Machine-learning estimates, not calculations

{"formula": "interface between Pt3Sn(111) and beryllium oxide (11−20)", "xc": "estimated r²SCAN+rVV10", "remark": "this method failed a lab check: a work of adhesion's change between two substrates", "ideal work of separation (W_sep) [J m-2]": 0.58}
{"formula": "P4/mbm Nb3B2(100) on P-3m1 PtSe2(0001)", "xc": "estimated r²SCAN+rVV10", "separation work [J m-2]": 1.96}
{"formula": "interface between nickel monoaluminide (110) and W-terminated tungsten carbide (0001)", "xc": "estimated r²SCAN+rVV10", "remark": "this method has passed no lab check, and failed one on pairs that react", "ideal work of separation (W_sep) [J m-2]": 4.41}
{"formula": "triiron silicide (111)/tungsten mononitride (0001) interface", "xc": "estimated r²SCAN+rVV10", "separation work [J m-2]": 5.4}
{"formula": "P-6m2 MoC(10-10) on P4132 Ta3Al2C(110)", "xc": "estimated r²SCAN+rVV10", "separation work [J m-2]": 4.41}
{"formula": "Pt2Ge(10-10)/tantalum disilicide (10-10) interface", "xc": "estimated r²SCAN+rVV10", "separation work [J m-2]": 3.76}
{"formula": "Pt2Si3(0001)/ruthenium monosilicide (100) interface", "xc": "estimated r²SCAN+rVV10", "remark": "this method failed a lab check: work of separation", "separation work [J m-2]": 3.16}
{"formula": "LuIr2(111)/ilmenite-type calcium stannate (01-12) interface", "xc": "estimated r²SCAN+rVV10", "remark": "this method failed a lab check: work of separation", "separation work [J m-2]": 2.31}
{"formula": "hafnium triselenide (001)/calcium metaniobate (010) interface", "xc": "estimated r²SCAN+rVV10", "separation work [J m-2]": 0.33}
{"formula": "AuSn(0001)/zinc metatitanate (0001) interface", "xc": "estimated r²SCAN+rVV10", "remark": "this method failed a lab check: work of separation", "separation work [J m-2]": 0.71}
{"formula": "interface between calcium(001) and cobalt disilicide (111)", "xc": "estimated r²SCAN+rVV10", "remark": "this method has passed no lab check, and failed one on pairs that react", "ideal work of separation (W_sep) [J m-2]": 2.57}
{"formula": "molybdenum monoboride (001)/barium chloride (100) interface", "xc": "estimated r²SCAN+rVV10", "remark": "this method failed a lab check: work of separation", "separation work [J m-2]": 0.67}